Q: What does ML-DFT-r2SCAN give for Bi2Cu2As3O [P21/m]?
A: The E_form is -0.25 eV/atom.

Q: What does ML-DFT-HSE06 give for CsTlCdAgF5(11-1) [P-1] (from the bulk band edges)?
A: The VBM depth below vacuum is 6.20 eV.

Q: What does ML-r2SCAN+rVV10 with HSE06 band edges give for monolayer PtTe2 on Ru(0001) (remark: this method failed a lab check)?
A: The n-type barrier height is 1.03 eV.

Task: estimate the ML-r2SCAN+rVV10 result for (NF3)(CF4) [Cm].
Answer: E_form -1.35 eV/atom

Q: What does ML-r2SCAN with HSE06 band edges give for a sulfur vacancy defect in Ag5AlS4 [P6_3/m] (remark: further charges may be stable)?
A: The (+1/0) level relative to the valence band maximum is 0.71 eV.

Task: estimate the ML-DFT-HSE06 result for a silicon substitutional on aluminum in aluminium phosphide [F-43m] (remark: further charges may be stable).
Answer: (+1/0) level relative to the valence band maximum 2.26 eV

Q: What does ML-DFT-r2SCAN give for Tl3Al3S10(011) [P-1]?
A: The surface formation energy is 0.13 J m-2.

Task: estimate the ML-r2SCAN with HSE06 band edges result for La5Si3 on GaN(0001) (remark: this method failed a lab check).
Answer: n-type barrier height 0.42 eV

Task: estimate the ML model of the study of a defect (r2SCAN, against HSE06's band edges, with one trapped carrier's self-interaction removed) result for a nitrogen substitutional on oxygen in HfSn2O4 [P4_2/mbc] (remark: further charges may be stable).
Answer: formation energy of the defect with the Fermi level at mid-gap, under growth conditions that favour it 1.47 eV

Task: estimate the ML-r2SCAN+rVV10 result for Y10Ga3Te3 [P-62m].
Answer: Drude plasma frequency 1.65 eV

Q: What does ML-r2SCAN+rVV10 give for C26H20CoN10S2 [C2/m]?
A: The effective mass of a hole (m*h) is 14.5 m0.

Q: What does ML-DFT-r2SCAN give for LiBTeO5 [P2_1/c]?
A: The shear modulus of elasticity is 76 GPa.

Q: What does ML-DFT-r2SCAN give for ScHfNi6B4(001) [Pmmm]?
A: The surface formation energy is 2.28 J m-2.

Q: What does ML-r2SCAN+rVV10 with HSE06 band edges give for cubic SrZrO3 (100) covered by rhombohedral MoS2 (0001)?
A: The barrier height for holes going from the film to the substrate is 0.45 eV.

Task: estimate the ML-r2SCAN+rVV10 result for NaLaSe2 [R-3m] (temperature: 300 K).
Answer: isotopically pure lattice thermal conductivity 2.88 W/m-K

Task: estimate the ML-DFT-r2SCAN result for La3Si5 [Cmcm].
Answer: incompressibility 77 GPa